Machine-learning estimates, not calculations

ML-predicted r2SCAN+rVV10 gives a film of GdGaO3(110) on Si2N2O(110) a work of separation (WoS) of 2.51 J/m^2. ML-predicted r2SCAN+rVV10 predicts that a film of ZrPtGe(001) on PrBr3(10-10) (remark: this method failed a lab check: work of separation) has a work of separation (WoS) of 0.57 J/m^2. ML-predicted r2SCAN+rVV10 predicts that a film of NbGe2(10-10) on Fe2B(101) has a work of separation (WoS) of 3.43 J/m^2. ML-predicted r2SCAN+rVV10 predicts that a film of Sr3SnO(100) on AgScO2(01-12) (remark: this method failed a lab check: work of separation) has a work of separation (WoS) of 1.49 J/m^2. ML-predicted r2SCAN+rVV10 predicts that a film of HfSiS(001) on ZrIr3(110) has a work of separation (WoS) of 2.14 J/m^2. ML-predicted r2SCAN+rVV10 gives Hf-terminated SrHfO3(010) with a Mo(110) overlayer (remark: this method failed a lab check: a work of adhesion's change between two substrates) an interfacial cleavage energy of 1.77 J/m^2. ML-predicted r2SCAN+rVV10 predicts that a film of TaAs2(20-1) on HgCdO2(11-1) (remark: this method failed a lab check: work of separation) has a work of separation (WoS) of 1.57 J/m^2. ML-predicted r2SCAN+rVV10 predicts that Pm-3m TiIr3(110) on Pm-3m Fe4N(110) has a work of separation (WoS) of 6.39 J/m^2.